{"compound": "As2O5(110) [P2_12_12_1] on top of La2Si2O7(001) [P2_1/c]", "method": "ML-r2SCAN+rVV10 with HSE06 band edges", "valence band offset of As2O5 with respect to La2Si2O7 [eV]": -0.28}
{"compound": "CdS(0001)B [P6_3mc] on top of Pr2O3(0001) [P-3m1]", "method": "ML-r2SCAN+rVV10 with HSE06 band edges", "remark": "4f levels left out", "valence band offset of CdS with respect to Pr2O3 [eV]": 0.54}
{"compound": "Fm-3m CaS(100) on F-43m InAs(110)", "method": "ML-r2SCAN+rVV10 with HSE06 band edges", "valence band offset of CaS with respect to InAs [eV]": -1.21}
{"compound": "AlAsO4(01-12) [P3_121] on top of 4H SiC(10-10), coincidence cell 2", "method": "ML-r2SCAN+rVV10 with HSE06 band edges", "valence band offset of AlAsO4 with respect to SiC [eV]": -2.95}